Surrogate-model predictions for real and hypothetical materials:

With ML-r²SCAN and r²SCAN+rVV10, we obtain for trigonal Sn$_{2}$Tb$_{2}$S$_{5}$ (space group P$\bar{3}$m1) an electronic dielectric constant of 8.9.
With ML-r²SCAN with HSE06 band edges, we obtain for Ag vacancy in Ag5ErS4 (space group Cmc21) (remark: further charges may be stable; 4f levels left out) a charge-state transition level (0/-) referenced to the VBM of 0.02 eV.